Surrogate-model predictions for real and hypothetical materials

Within ML-r²SCAN, Pd-doped Co at 600 K is found to have a free energy of grain boundary segregation of -0.31 eV.